ML estimates for materials that may not exist (not calculations).

Crystal  Symmetry  Functional  Result
HfOMoZn  F-43m, no. 216  ML-r²SCAN  real dielectric function ε$_1$(633 nm) 7.3
Pt$_2$CaSb  Pmmm, no. 47  ML-r²SCAN  average interband dielectric loss factor ε″ over the 800–2500 nm band 22.0